Machine-learning estimates, not calculations

| Compound | Symmetry | System | Method | Remark | Result |
|---|---|---|---|---|---|
| zinc blende gallium(III) arsenide | F4̄3m, No. 216 | substitutional zirconium on the gallium site next to substitutional scandium on the gallium site | ML-predicted HSE | - | complex binding energy (energy cost of separating the pair) for neutral pair from neutral constituents 0.03 eV |
| diamond-cubic elemental silicon | Fd3̄m, No. 227 | Mnᵢ diffusion, q = +2 | estimated HSE | - | migration barrier 0.84 eV |
| α-quartz germanium oxide | P3₁21, No. 152 | Crᵢ diffusion, q = +1 | ML-estimated HSE | - | migration barrier 0.34 eV |
| low quartz (silicon dioxide) | - | substitutional niobium on the silicon site next to substitutional magnesium on the silicon site | estimated HSE | - | complex binding energy (energy cost of separating the pair) for Mg_Si²⁻ + Nb_Si⁺ -> (Mg_Si-Nb_Si)⁻ 2.48 eV |
| wurtzite zinc(II) oxide | - | substitutional indium on the zinc site next to substitutional iron on the zinc site | estimated HSE | shallow levels aren't counted | charge-state transition level (2+/+) referenced to the VBM 1.31 eV |
| 4H-carborundum | - | interstitial oxygen atom next to substitutional antimony on the silicon site | ML-HSE | shallow levels aren't counted | charge-state transition level (+/-) referenced to the VBM 1.99 eV |
| monoclinic hafnium dioxide | - | interstitial chromium atom next to substitutional calcium on the hafnium site | ML-predicted HSE | shallow levels aren't counted | charge-state transition level (2+/+) referenced to the VBM 1.63 eV |
| monoclinic gallia | - | substitutional molybdenum on the gallium site next to substitutional molybdenum on the gallium site | ML-predicted HSE | - | complex binding energy (energy cost of separating the pair) for neutral pair from neutral constituents 0.19 eV |
| corundum (aluminium oxide) | - | interstitial chlorine atom next to substitutional yttrium on the aluminum site | ML-predicted HSE | - | complex binding energy (energy cost of separating the pair) for neutral pair from neutral constituents 0.55 eV |
| HfZrO4 | Pc | B on Zr's site next to Si on Hf's site, an ordered alloy | surrogate HSE | - | complex binding energy (energy cost of separating the pair) for neutral pair from neutral constituents 0.87 eV |
| zirconium orthosilicate | I4₁/amd, No. 141 | substitutional yttrium on the zirconium site next to substitutional carbon on the oxygen site | surrogate HSE | - | complex binding energy (energy cost of separating the pair) for C_O⁶⁺ + Y_Zr⁻ -> (C_O-Y_Zr)⁵⁺ 2.07 eV |
| zinc-blende SiGe | F-43m | Sb on Si's site next to interstitial F, an ordered alloy | ML-estimated HSE | - | complex binding energy (energy cost of separating the pair) for Sb_Si⁺ + Fᵢ⁺ -> (Sb_Si-Fᵢ)²⁺ -0.32 eV |